Estimates, from a fitted model

For each compound: ML-estimated melting temperature T_m [K]; ML-estimated hardness [gigapascals]; ML-estimated highest phonon frequency [cm-1]; ML-estimated enthalpy of formation ΔH_f [eV atom⁻¹]; ML-estimated polycrystalline shear modulus [GPa]
Nb2SnBr12 is 543 0.9 281 -0.9 6.7
Ti2AlC0.33Sn0.11N0.44 is 2152 4.4 651 -0.9 110
Ce3Mg6Tl is 1016 2.1 247 -0.22 23
Er8S is 1678 1.4 232 -0.50 29
SiF3 is 272 2.4 882 -3.0 8.0
ErLiSe2 is 1722 2.0 242 -1.9 28
Rb3LaGa2P4I24 is 554 0.9 317 -0.66 5.0
Sr0.54Au0.24F2.46 is 817 2.0 593 -2.6 18
ZnTl2Br4 is 573 0.49 183 -1.0 6.7
Cs5Ni3RuCl15 is 772 1.3 344 -1.6 7.7
XeCl2 (xenon dichloride) is 297 0.60 440 -0.16 4.4
KCdI3 is 640 0.49 162 -1.1 7.4
Li2GeSe3 is 873 2.0 397 -0.9 13
rhombohedral H8PbO6 [R-3] is 557 1.0 2910 -1.0 17
CaIn2S7Tb2 is 1398 3.0 355 -1.7 30
BaAlCuTe3 is 1248 1.9 275 -1.0 19
RbGaBr4 is 583 0.55 271 -1.5 5.4
Sn2Te3H2 is 558 1.1 1222 -0.10 10
Al0.06Co0.94 is 1578 2.6 318 -0.06 80
Zn2SiS4 is 1435 3.9 537 -1.0 28
Ge2Ir is 1406 6.2 228 -0.29 42
tetragonal Er3Zn [P4/mmm] is 1329 1.1 141 -0.23 28
In2Rh3SSe is 1311 4.3 338 -0.53 52
La26Mn8In9 is 1109 1.9 176 -0.34 21